Y6SiAu2Zn (R3) by ML-DFT (r2SCAN) -> shear sound velocity 1.93 km s⁻¹